Surrogate-model predictions

formula; functional; remark; work of separation W_sep [J m-2]
interface between Co(0001) and YSi(010); surrogate r2SCAN+rVV10; this method has passed no lab check, and failed one on pairs that react; 2.71
interface between Sn(100) and LaAlO₃(101̄0); surrogate r2SCAN+rVV10; this method failed a lab check: a work of adhesion's change between two substrates; 0.69
cubic ScS(100)/rock-salt KF(100); surrogate r2SCAN+rVV10; this method failed a lab check: work of separation; 0.58
Pnma Co2Si(001) on I4/mmm In(001); surrogate r2SCAN+rVV10; -; 2.19
P4/mmm MnPt(001) on Pmmn RuB2(110); surrogate r2SCAN+rVV10; -; 3.81
B2 ErMg(111)/α-Ti₃AlC₂(0001); surrogate r2SCAN+rVV10; -; 3.34
cubic SrHg(100)/monoclinic Ni₃Sn₄(201̄); surrogate r2SCAN+rVV10; -; 1.97
orthorhombic Ba₅Sb₄(100)/cubic RbCl(100); surrogate r2SCAN+rVV10; -; 0.3
I-42d CdGeAs2(110) on P-4m2 AlInAs2(100) [zincblende (110)]; surrogate r2SCAN+rVV10; -; 1.58
monoclinic InTaO₄(010)/ferroelectric orthorhombic ZrO₂(100); surrogate r2SCAN+rVV10; -; 2.67
hexagonal Co(0001)/hexagonal Li₃P(0001); surrogate r2SCAN+rVV10; this method failed a lab check: work of separation; 1.73
I4/mcm Mo5Ge3(101) on I4/mmm TiAl3(101); surrogate r2SCAN+rVV10; -; 4